Please note that all values here are machine-learned estimates of the indicated method's results, not actual calculations or measurements. Some random noise has been added.

Our surrogate r2SCAN estimate of the dopant segregation energy (positive if the dopant prefers the semiconductor interior to every interface site) for substitutional As on the Si site at the plane of contact between amorphous AlO1.29N0.14 and Si(001) (remark: an idealized interface; a learned potential made the glass) is about -0.6 eV.
Note on the defect in Si made by adding an interstitial Pt atom to the dopant-decorated vacancy Al3V (remark: all defects neutral): interstitial trapping energy with surrogate HSE06 is about 4.0 eV.
Q: What is the surrogate HSE06 neutral-state binding energy for SiGe, ordered as zinc blende (the real alloy is random) with an extra B atom between lattice sites sitting right next to In substituting for Si? A: about 1.1 eV.
The binding energy obtained with surrogate HSE06 for the nearest-neighbour pair of the Ba-on-In substitution and O at a site normally held by P in zinc-blende InP (remark: all defects neutral) is about 2.7 eV.
In the surrogate HSE06 description of an extra Li atom between lattice sites with an extra Zn atom between lattice sites as its nearest neighbour in GeO2 (P42/mnm), the binding energy (energy released when two neutral defects form a neutral pair) is 0.8 eV.
According to surrogate r2SCAN, the segregation energy (best interface site versus semiconductor bulk, negative values favour pile-up) for substitutional C sitting between the PdH film and the Ge(110) surface (remark: an idealized interface) equals -0.40 eV.
The surrogate HSE06 value of the incremental binding energy (separate cluster and interstitial minus the combined complex, all neutral) for interstitial Ag attached to the P3V cluster in silicon is 4.2 eV.
